Surrogate-model predictions

At the surrogate HSE06 level, the I(O)-F(i) associate in monoclinic HfO2 shows a pairing energy for n-type limit, EF = Ec (positive = bound) of 0.65 eV.

At the surrogate HSE06 level, the Zr(Ga)-Ga(i) associate in wurtzite GaN shows a pairing energy for Zr(Ga)¹⁺ + Ga(i)³⁺ ⇌ (Zr(Ga)-Ga(i))⁴⁺ (positive = bound) of -0.98 eV.

At the ML-predicted HSE06 level, the C(O)-Si(Zr) associate in HfZrO4 [#7] (compositionally ordered alloy) shows a pairing energy for C(O)²⁺ + Si(Zr)⁰ ⇌ (C(O)-Si(Zr))²⁺ (positive = bound) of 2.7 eV.

According to surrogate HSE06, B on Ga's site next to B on Ga's site in β-Ga2O3 [C2/m] has a pairing energy for B(Ga)⁰ + B(Ga)⁰ ⇌ (B(Ga)-B(Ga))⁰ (positive = bound) of 0.06 eV.

According to ML-HSE06, the Re(Zr)-V(O) associate in monoclinic ZrO2 [#14] has a pairing energy for Re(Zr)²⁻ + V(O)¹⁻ ⇌ (Re(Zr)-V(O))³⁻ (positive = bound) of 1.3 eV.

According to ML-estimated HSE06, the Sc(Al)-Na(i) associate in w-AlN has a pairing energy for EF = Ev + Eg/2 (positive = bound) of 0.17 eV.

At the surrogate HSE06 level, the Mg(B)-Cl(i) associate in cubic BAs shows a pairing energy for n-type limit, EF = Ec (positive = bound) of 0.11 eV.

At the ML-HSE06 level, the Ag(Ga)-Zn(Ga) associate in InGaZnO4 [#10] (compositionally ordered alloy) shows a pairing energy for neutral defects (positive = bound) of 0.45 eV.

According to ML-estimated HSE06, the O(Ge)-Se(Si) associate in zinc-blende SiGe [#216] (compositionally ordered alloy) has a pairing energy for O(Ge)⁰ + Se(Si)²⁺ ⇌ (O(Ge)-Se(Si))²⁺ (positive = bound) of 1.77 eV.

At the ML-predicted HSE06 level, Si on Sn's site next to a vacancy of O in rutile SnO2 [P42/mnm] shows a pairing energy for p-type limit, EF = Ev (positive = bound) of 0.37 eV.

According to surrogate HSE06, the Al(Mo)-H(i) associate in 2H-MoS2 has a pairing energy for Al(Mo)¹⁻ + H(i)¹⁺ ⇌ (Al(Mo)-H(i))⁰ (positive = bound) of 0.84 eV.

At the estimated HSE06 level, the P(C)-H(i) associate in diamond (C) shows a pairing energy for p-type limit, EF = Ev (positive = bound) of -1.22 eV.